| compound | symmetry | functional | remark | result |
|---|---|---|---|---|
| amorphous As16Te6Se78 | - | ML-r²SCAN+rVV10 | a learned potential made the glass | Young's modulus 13.2 GPa |
| Ti(0001) on SnO2(100) (rutile structure) | - | ML-r²SCAN+rVV10 with HSE06 band edges | - | electron barrier -0.35 eV |
| amorphous Si45C44N11 at 1.877 g/cm³ | - | ML-r²SCAN+rVV10 | a learned potential made the glass | formation energy 0.20 eV/atom |
| CeBC | Cm | ML-GGA-PBEsol | - | resistivity at 300 K 51 μΩ cm |
| TaPO4 | Pna21 | ML-r2SCAN meta-GGA | - | energy of formation -2.54 eV per atom |
| CsSn3BiW3O14 | R3m | ML-PBE0 | without LO-TO splitting | top optical phonon 989 cm⁻¹ |
| K5BaMg9Se12 | Fmm2 | ML-r2SCAN meta-GGA | - | predicted band gap 0.00 eV |
| Co2Zn | C2/m | ML-r²SCAN+rVV10 | - | bulk modulus 171 GPa |
| V2Al5C5(21-30) surface | P63/mmc | ML-r2SCAN meta-GGA | - | work function 3.93 eV |
| C18H12Sr2O4 | P-1 | ML-r²SCAN+rVV10 | - | energy of formation -0.44 eV per atom |
| OsB2/Si(111) stack | - | ML-r²SCAN with HSE06 band edges | this method failed a lab check | electron barrier 0.61 eV |
| SrNbTaCo2 | I-4m2 | ML-r2SCAN meta-GGA | - | energy of formation 0.13 eV per atom |